Approximate values: calculated results with some random noise added.

Note on Au migration by the interstitial mechanism in InP (F-43m, zinc-blende, charge +1): migration barrier (in all three dimensions) with approximate DFT-HSE06 is about 0.56 eV.
The table lists the approximate DFT-HSE06 transition level below conduction band (0/-1) for Mg replacing Ti complexed with Al replacing Ti in tetragonal SrTiO₃ (I4/mcm) (remark: sensitive to the host's soft mode; the perfect host can distort, which the reference lacks; the host may rearrange around Al_Ti–Mg_Ti(0)) as 3.07 eV.
In this work, the transition level above valence band (+2/+1) for Y replacing Ti complexed with Nb replacing Ti in anatase TiO₂ (remark: the host may rearrange around Nb_Ti–Y_Ti(+2)) at the approximate DFT-HSE06 level is 0.69 eV.
The approximate DFT-r2SCAN functional places the binding energy (positive if they attract) (C_O(0) + Ga_Si(-1) → C_O–Ga_Si(-1)) for Ga replacing Si complexed with C replacing O in quartz (SiO₂) (P3₂21) (remark: C_O–Ga_Si can rearrange into a lower defect) at 0.24 eV.
The predicted valence offset (film less substrate) for the tetragonal MgSiAs₂(001)/rhombohedral CuInO₂(11-20) heterojunction, using approximate r²SCAN+rVV10 with HSE06 band edges, is about 1.14 eV.
Result for the Mo Σ5(310) grain boundary with substitutional C at the tight site, approximate LDA (VASP, on a learned potential's structure) level, segregation energy per defect: about -2.6 eV.
The short answer is that the approximate DFT-r2SCAN activation energy of diffusion for diffusion of Ti-site Re via Ti vacancies in hcp Ti is about 2.55 eV.
For reference, the approximate DFT-HSE06 partition energy (inside Si0.75Ge0.25 less inside Si) for the Si₀.₇₅Ge₀.₂₅/Si(110) heterojunction with As on an interfacial Ge or Si site (1.19×10¹⁴ per cm²) (remark: the alloy is an ordered stand-in) is about 0.00 eV.
Within the approximate HSE06 + SOC approximation, the hole barrier from the first layer into the second for the interface of Al₀.₆₈₇₅Ga₀.₃₁₂₅Sb with Al₀.₄₃₇₅Ga₀.₅₆₂₅As₀.₀₆₂₅Sb₀.₉₃₇₅ on AlSb(001) takes the value about -0.14 eV.
